Values estimated by a neural network for materials that may not exist.

crystal, space group, theory, "ε″ (interband, 2 eV)"
S3 Se5 V1 W3, R3m, ML-r2SCAN+rVV10, 6.30
Co1 Ir1 Ru1, Cmcm, ML-DFT-r2SCAN, 42.8
Ca2 La1 Zn6, P6/mmm, ML-DFT-r2SCAN, 8.4
Y2Sb2O, C2/m, ML-DFT-r2SCAN, 9.1
In1 Pt6 Sn1, P4/mmm, ML-DFT-r2SCAN, 41.9
Ag2 Ge2 Tb1, P4/nmm, ML-DFT-r2SCAN, 19.0
Ag1 In1 Zn2, P2_1/m, ML-DFT-r2SCAN, 22.6
Ca2 Ir2 Sn1, Immm, ML-DFT-r2SCAN, 12.8
Ca2 Ge11 Ni3 Sr6 Zn2, Immm, ML-DFT-r2SCAN, 12.5
Co2SnGe2, C2/m, ML-DFT-r2SCAN, 21.5
Ag5 Cs1 Te4, P2/c, ML-DFT-r2SCAN, 3.72
Rh5 Ti1 Zr6, Immm, ML-DFT-r2SCAN, 17.9